1. Cd0.625Zn0.375S/ZnSe interface, coherently strained to (001)-oriented Ge: ML-HSE06+SOC (remark: this method failed a lab check) electron barrier from the first layer into the second 0.5 eV
2. Si0.15625Ge0.78125Sn0.0625/Ge interface, coherently strained to (110)-oriented GaAs: ML-HSE06+SOC (remark: this method failed a lab check) electron barrier from the first layer into the second 0.0 eV
3. ZnTe0.5625S0.4375/GaAs interface, coherently strained to (001)-oriented In0.3125Ga0.6875As: ML-HSE06+SOC (remark: this method failed a lab check) electron barrier from the first layer into the second -0.6 eV
4. Al0.5In0.5P/Ge0.21875Si0.78125 interface, coherently strained to (110)-oriented Ge: ML-HSE06+SOC (remark: this method failed a lab check) electron barrier from the first layer into the second -0.4 eV
5. Si0.71875Ge0.28125/Si0.59375Ge0.40625 on Ge(001): ML-HSE06+SOC (remark: this method failed a lab check) electron barrier from the first layer into the second 0.1 eV
6. Al0.6875Ga0.3125P/Al0.5Ga0.5P on Al0.375Ga0.625P(110): ML-HSE06+SOC (remark: this method failed a lab check) electron barrier from the first layer into the second 0.1 eV
7. In0.375Ga0.625As0.8125Sb0.1875/Zn0.25Cd0.3125Mg0.4375S0.75Se0.25 on InP(001): ML-HSE06+SOC (remark: this method failed a lab check) electron barrier from the first layer into the second 0.5 eV
8. InP0.5As0.5/In0.3125Al0.1875Ga0.5As0.4375Sb0.5625 interface, coherently strained to (001)-oriented GaSb: ML-HSE06+SOC (remark: this method failed a lab check) electron barrier from the first layer into the second 0.4 eV
9. Ge0.1875Si0.8125/Ge interface, coherently strained to (110)-oriented Si: ML-HSE06+SOC (remark: this method failed a lab check) electron barrier from the first layer into the second 0.1 eV
10. Ga0.875Al0.125N/In0.125Al0.75Ga0.125N interface, coherently strained to (0001)-oriented GaN: ML-HSE06+SOC (remark: this method failed a lab check) electron barrier from the first layer into the second 0.3 eV
11. AlAs0.6875Sb0.3125/In0.125Al0.875P0.1875Sb0.8125 on InP(110): ML-HSE06+SOC (remark: this method failed a lab check) electron barrier from the first layer into the second -0.1 eV
12. Mg0.125Zn0.875O/Mg0.0625Zn0.9375O on AlN(0001): ML-HSE06+SOC (remark: this method failed a lab check) electron barrier from the first layer into the second -0.1 eV